Estimates, from a fitted model

For each compound: ML-estimated characteristic Debye temperature [kelvin]; ML-estimated isotropic shear modulus [GPa]
Ag2Cu, 251 34.6
CrWCsO6, 228 18.8
FeN6, 301 13.4
cubic Ni2TaGe (Fm-3m, cubic), 225 48.3
cubic ErSiAg2 (Fm-3m, cubic), 262 42.8
CEr1.2Y0.8Fe2Si2, 414 78
hexagonal V6LuGe6 (P6/mmm, hexagonal), 508 104
In3Sr, 191 21.3
hexagonal F2 (P63/mmc, hexagonal), 156 3.49
Zn3YSi, 381 59
Ti2.4V0.6AlC2, 730 126
GdSnPt, 235 53
Lu0.2Gd0.8, 174 23.2
CuRuTi, 376 77
CaCu1.76Li0.1P2, 359 50
Sr2CuTe0.1Mo0.9O6, 379 53
CrGaPt2O8, 457 84
Ca2YCoO6, 509 63
Cr0.82Pt0.1Co0.9936Ni0.0864, 496 105
Mo12Ca2As7, 379 81
cubic PbFeSc (F-43m, cubic), 260 41.9
rhombohedral Ga0.99Co0.01CO3 (R-3c, rhombohedral), 567 64
Os4CaO12, 407 78
C2Ge2Sc (P4/mbm), 451 67